Estimates for ideal, clean interfaces

{"formula": "Co(0001) coating on Ta2O5(111)", "xc": "ML-r2SCAN+rVV10", "remark": "this method failed a lab check: a work of adhesion's change between two substrates", "work of separation [J/m²]": 1.23}
{"formula": "tetragonal Ta2Se(001)/orthorhombic HfSi(001) stack", "xc": "ML-r2SCAN+rVV10", "work of separation [J/m²]": 0.82}
{"formula": "Ca(111) on MoO2(−101) (tugarinovite structure)", "xc": "ML-r2SCAN+rVV10", "remark": "this method has passed no lab check, and failed one on pairs that react", "work of separation [J/m²]": 3.02}
{"formula": "bcc Cr(111)/triclinic HfZrO4(001) [baddeleyite (001)] stack", "xc": "ML-r2SCAN+rVV10", "remark": "this method failed a lab check: work of separation", "work of separation [J/m²]": 2.17}
{"formula": "orthorhombic MgSiN2(010)/rhombohedral Bi2Te2Se(0001) stack", "xc": "ML-r2SCAN+rVV10", "work of separation [J/m²]": 0.4}
{"formula": "tetragonal Ti5Si4(001)/perovskite Ti3AlC(100) stack", "xc": "ML-r2SCAN+rVV10", "work of separation [J/m²]": 3.64}
{"formula": "P4/nmm Ta2Se(001) on Fdd2 Ag2O3(010)", "xc": "ML-r2SCAN+rVV10", "remark": "this method failed a lab check: work of separation", "work of separation [J/m²]": 2.01}
{"formula": "tetragonal Hf2Si(211)/cubic ZrC(100) stack", "xc": "ML-r2SCAN+rVV10", "work of separation [J/m²]": 2.7}